Crystal  Symmetry  System  Functional  Remark  Result
NaSr3SiS3  I-43m  Ni atom occupying a Na lattice site (Ni_{Na})  ML-r2SCAN+rVV10 with HSE06 band edges  further charges may be stable  (0/-1) charge transition level above the VBM 1.9 eV
amorphous TaO1.52N0.65  -  -  ML-r2SCAN  a learned potential made the glass  static relative permittivity εr 24